crystal  space group  theory  result
Ba$_{3}$WO$_{6}$  No. 12  ML-DFT-r2SCAN  Fröhlich polaron coupling constant for holes 5.6
Sc$_{2}$MgPd$_{2}$In$_{2}$  No. 12  ML-DFT-r2SCAN  luminous transmittance of a 10 nm thick film 30.7 %
ZrAuAl  F-43m  ML-r²SCAN + SOC  energy separation of the spin-split conduction bands 2.5 meV
Lu$_{6}$C$_{2}$AsS$_{3}$  No. 12  ML-DFT-r2SCAN  v$_{m}$ 3.34 km s⁻¹
LaAlGaSn9  P4mm  ML-DFT-r2SCAN  ε′(633 nm) -24.2
La$_{2}$Rh$_{6}$Si  No. 71  ML-DFT-r2SCAN  RMS Fermi velocity 3.11 ×10⁵ m/s
Mg$_{2}$Si$_{2}$Se$_{6}$  No. 148  ML-r²SCAN+rVV10  first moment of the normalized phonon density of states 197 cm-1
RbFe$_{2}$Se$_{3}$  No. 63  ML-r²SCAN+rVV10  phonon free energy at 1000 K -460 meV per atom